Neural-network predictions for materials that may not exist (not first-principles results):

a-Al₀.₇₂Ta₀.₂₅Hf₀.₀₃Ox by ML-r2SCAN with HSE06's shift (remark: a learned potential made the glass; this method failed a lab check) -> predicted Tauc-plot optical bandgap 5.03 eV
a-SiTiScOx (Si:Ti:Sc = 90:5:5) by ML-r2SCAN with HSE06's shift (remark: a learned potential made the glass; this method failed a lab check) -> predicted Tauc-plot optical bandgap 5.26 eV
amorphous germanium boron oxynitride (Ge₀.₆₄B₀.₃₆O₀.₆₉₃N₀.₇₅₁) by ML-r2SCAN with HSE06's shift (remark: a learned potential made the glass; this method failed a lab check) -> predicted Tauc-plot optical bandgap 3.64 eV
a-Sb–P–Te (24 at.% Sb, 8 at.% P and 68 at.% Te) by ML-r2SCAN with HSE06's shift (remark: a learned potential made the glass; this method failed a lab check) -> predicted Tauc-plot optical bandgap 0.55 eV